# Predictions of a model fitted to DFT for possibly hypothetical materials

When the Ge<sub>0.5</sub>Si<sub>0.5</sub>/Ge<sub>0.75</sub>Si<sub>0.25</sub> heterojunction grown on Si(001) is calculated with ML-HSE06 + spin-orbit coupling (remark: this method failed a lab check), the valence-band edge of Si<sub>0.5</sub>Ge<sub>0.5</sub> above that of Si<sub>0.25</sub>Ge<sub>0.75</sub> is -0.27 eV. We ran ML-r2SCAN on SrScAlSiO<sub>6</sub> (space group P2<sub>1</sub>, #4) and found that its r2SCAN high-frequency relative permittivity is 3.60. We ran ML-r²SCAN+rVV10 with HSE06 band edges on the cubic CaS (100)/hexagonal MoTe<sub>2</sub> (0001) heterojunction and found that its valence-band edge of CaS above that of MoTe<sub>2</sub> is -0.39 eV. We ran ML-r2SCAN on the In–Pd antisite pair in Hf<sub>10</sub>In<sub>8</sub>PdPt<sub>3</sub> (space group Pbam, #55) (charge: 0) and found that its energy required to interchange two atoms on nearby lattice sites is 0.88 eV. We ran ML-r2SCAN on LiHf<sub>2</sub>Al<sub>3</sub> (space group R-3m, #166) and found that its bulk modulus B<sub>0</sub> is 105 GPa. When Cr(110) on PbO(001) (litharge structure) is calculated with ML-r²SCAN+rVV10 with HSE06 band edges, the Schottky barrier Φ<sub>n</sub> is 0.54 eV. When SrPbHf<sub>2</sub>O<sub>6</sub> (space group R3, #146) is calculated with ML-r2SCAN, the shear modulus is 71 GPa. When the (100) surface of TiMoMn4 (space group F-43m) is calculated with an ML model of the study of adsorption in HSE06+D4 (starting from r²SCAN+rVV10's structures), the ΔE_H* (HSE06+D4) is -1.01 eV. When bilayer ThZrSe4 is calculated with ML-r²SCAN+rVV10 (remark: this method failed a lab check), the work of separation W<sub>sep</sub> is 0.275 J/m2. When the (100) surface of CoTaO4 (space group C2/m) (from the bulk band edges) is calculated with ML-HSE06, the ionisation energy is 10.19 eV. When the (110) surface of SiS2 (space group I-42d) (from the bulk band edges) is calculated with ML-r²SCAN+rVV10, the ionisation energy is 7.65 eV. When amorphous Ag–Ga–Ge–Te (26 at.% Ag, 15 at.% Ga, 7 at.% Ge and 52 at.% Te) is calculated with ML-r²SCAN+rVV10 (remark: a learned potential made the glass), the gravimetric density is 6.47 g/cm^3. When a hexagonal VB<sub>2</sub> (10-11)/tetragonal InGaAs<sub>2</sub> (112) [zincblende (110)] stack is calculated with ML-r²SCAN+rVV10 (remark: this method failed a lab check), the W<sub>sep</sub> is 1.28 J/m2. We ran ML-r2SCAN on the (1 0 0) facet of ordered LiSn<sub>0.5</sub>Si<sub>0.5</sub>Te<sub>2</sub> (space group I-4, #82) and found that its ionisation energy is 5.14 eV. We ran ML-r2SCAN on Cd on amorphous HfSiO<sub>4</sub> (remark: a learned potential made the glass) and found that its unrelaxed work of separation is 0.28 J/m2. When NaBe<sub>4</sub>AlAsP<sub>3</sub> (space group Imm2, #44) is calculated with ML-r²SCAN+rVV10, the shear modulus is 49.0 GPa.